| crystal | symmetry | method | DOS at EF [per eV per atom] |
|---|---|---|---|
| Ni2CuIr4Mn | P4/mmm | ML-r2SCAN | 0.94 |
| Cr2CaAs2 | P-3m1 | ML-r2SCAN | 0.422 |